# Estimates from a network trained on simulations for known or invented materials

amorphous Al52La36Ba12 oxynitride with 32% N by ML-r²SCAN+rVV10 (remark: a learned potential made the glass) → mean coordination of the cations 5.18
amorphous Zn35Al34Ag26P5 oxide by ML-r²SCAN+rVV10 (remark: a learned potential made the glass) → mean coordination of the cations 4.44
amorphous Ta$_{2}$O$_{5}$-Bi$_{2}$O$_{3}$-ZrO$_{2}$-La$_{2}$O$_{3}$ (molar ratio 46.1:15.7:26.1:12.2) by ML-r²SCAN+rVV10 (remark: a learned potential made the glass) → mean coordination of the cations 6.12
amorphous Cu54Ta46 oxynitride with 26% N by ML-r²SCAN+rVV10 (remark: a learned potential made the glass) → mean coordination of the cations 5.05